Calculated results with some random noise added

β-Ga2O3, Zn_Ga substitution beside S replacing an O atom
functional: approximate HSE06
binding energy when E_F lies at mid-gap: 0.18 eV

wurtzite GaN, As_N-Mg_Ga complex
functional: approximate HSE06
remark: As_N–Mg_Ga can rearrange into a lower defect
stabilization energy of the pair in As_N(0) + Mg_Ga(-1) → As_N–Mg_Ga(-1): -0.17 eV

sapphire (Al2O3), single C atom replacing Al as a nearest neighbour of the Ca_Al substitutional defect
functional: approximate HSE06
charge-conserving binding energy for C_Al(+1) + Ca_Al(-1) → C_Al–Ca_Al(0): 0.78 eV

4H-SiC [P63mc], complex of a C_Si substitution and phosphorus in place of one silicon atom
functional: approximate HSE06
neutral complex dissociation energy: 0.36 eV